Task: estimate the ML-r²SCAN with HSE06 band edges result for RuAl on 4H-SiC(0001) (remark: this method failed a lab check).
Answer: n-SBH 1.6 eV

Q: What does ML-r²SCAN with HSE06 band edges give for Pt₃Te₄ in contact with Si(001) (remark: this method failed a lab check)?
A: The n-SBH is 0.7 eV.

Q: What does ML-r²SCAN with HSE06 band edges give for Ti3Au on Ge(001) (remark: this method failed a lab check)?
A: The n-SBH is 0.4 eV.

Q: What does ML-r²SCAN with HSE06 band edges give for Ni₂Si in contact with ZnO(101̄0) (remark: this method failed a lab check)?
A: The n-SBH is -0.1 eV.

Q: What does ML-r²SCAN with HSE06 band edges give for ScCu in contact with β-Ga₂O₃(100) (remark: this method failed a lab check)?
A: The n-SBH is 0.0 eV.

Task: estimate the ML-r²SCAN with HSE06 band edges result for Nb3Ga2 on InAs(110) (remark: this method failed a lab check).
Answer: n-SBH -0.5 eV

Task: estimate the ML-r²SCAN with HSE06 band edges result for CuTe in contact with c-BN(001) (remark: this method failed a lab check).
Answer: n-SBH 3.4 eV

Task: estimate the ML-r²SCAN with HSE06 band edges result for YC2 on AlAs(110) (remark: this method failed a lab check).
Answer: n-SBH 0.7 eV

Task: estimate the ML-r²SCAN with HSE06 band edges result for HfSi2 on ZnO(000-1) (remark: this method failed a lab check).
Answer: n-SBH 0.2 eV

Task: estimate the ML-r²SCAN with HSE06 band edges result for ZrGa₂ in contact with AlGaAs₂(001) (remark: this method failed a lab check).
Answer: n-SBH 0.8 eV

Task: estimate the ML-r²SCAN with HSE06 band edges result for YAu on GaN(000-1) (remark: this method failed a lab check).
Answer: n-SBH 0.5 eV

Task: estimate the ML-r²SCAN with HSE06 band edges result for Co₂B in contact with 3C-SiC(001) (remark: this method failed a lab check).
Answer: n-SBH 0.5 eV

Q: What does ML-r²SCAN with HSE06 band edges give for Ta3Sn on AlAs(001) (remark: this method failed a lab check)?
A: The n-SBH is 0.9 eV.

Task: estimate the ML-r²SCAN with HSE06 band edges result for Y₂Au in contact with H-terminated diamond(110) (remark: this method failed a lab check).
Answer: n-SBH 4.0 eV

Q: What does ML-r²SCAN with HSE06 band edges give for Cu₂As in contact with Ge(001) (remark: this method failed a lab check)?
A: The n-SBH is 0.5 eV.

Q: What does ML-r²SCAN with HSE06 band edges give for Hf₅Si₃ in contact with AlN(0001) (remark: this method failed a lab check)?
A: The n-SBH is 2.0 eV.